rhombohedral La3Te2As12S4 (R-3m) | ML-vdW-DF-cx | formation energy: -0.65 eV atom⁻¹
tetragonal C12H36Br2MoAs4 (I-42m) | ML-r²SCAN+rVV10 | formation energy: -0.17 eV atom⁻¹
triclinic C30H30CoN4O10 (P-1) | ML-r²SCAN+rVV10 | formation energy: -0.32 eV atom⁻¹
triclinic AlVS4 (P-1) | ML-r²SCAN+U | formation energy: -0.90 eV atom⁻¹
monoclinic La2Ga2Sn3 (C2/m) | ML-DFT (r2SCAN) | formation energy: -0.60 eV atom⁻¹
hexagonal Ti3N2Te2 (P63/mmc) | ML-DFT (r2SCAN) | formation energy: -1.29 eV atom⁻¹
orthorhombic Ba2YScTe5 (Cmc21) | ML-HSE06+D3 | formation energy: -1.79 eV atom⁻¹
monoclinic Ca3EuIrSe6 (P21/c) | ML-DFT (r2SCAN) | formation energy: -1.70 eV atom⁻¹